Compound; Symmetry; Functional; Rms Fermi velocity [×10⁵ m/s]
CaIr3As2; C2/m, No. 12; ML-r2SCAN; 3.3
Zn3Cu2Al4; C2/m, No. 12; ML-r2SCAN; 11
LaDy4Ba5; P4/mmm, No. 123; ML-r2SCAN; 2.8
Hf2NiMg; P21/m, No. 11; ML-r2SCAN; 3.0
CuMn3Cr8S16; R3m, No. 160; ML-r2SCAN; 1.3
Sr13Cu13Pt3Au8; R-3m, No. 166; ML-r2SCAN; 4.4
Ca8Se3Te4; I4/mmm, No. 139; ML-r2SCAN+rVV10; 4.7
V2Pd9Te; P4/mmm, No. 123; ML-r2SCAN; 2.5
CrRh5Zn4; P4/mmm, No. 123; ML-r2SCAN; 4.2
Ti10In3Ir3; P-62m, No. 189; ML-r2SCAN; 1.8
SrHfP2; R-3m, No. 166; ML-r2SCAN; 5.3
Hf10Ti3Sb8O12; I4/mmm; ML-r2SCAN; 4.4
Er2Zr2AlGa; R3m, No. 160; ML-r2SCAN; 2.8
Cu3As; Pmmn; ML-r2SCAN+rVV10; 6.5
Sr8As2Sn3; Cmmm; ML-r2SCAN+rVV10; 3.3
Zr5RuIr4; P4/mmm; ML-r2SCAN; 5.4
Tl2PaOs3O12; R-3m, No. 166; ML-r2SCAN; 2.2
BaCoZn2Ga; P4/mmm; ML-r2SCAN; 3.9
Hf3Ti3Nb6Al8; C2; ML-r2SCAN; 2.1
MgCrZn14; P4/mmm; ML-r2SCAN; 9
Sr2CaSi3HgBRu2; C2/m, No. 12; ML-r2SCAN; 4.3
Cu15Sn2Bi3Pd17; P-1; ML-r2SCAN; 5.6
Sc2CuAl8; P4/mmm, No. 123; ML-r2SCAN; 6.5
Y3Al2; P4/mbm; ML-r2SCAN; 2.7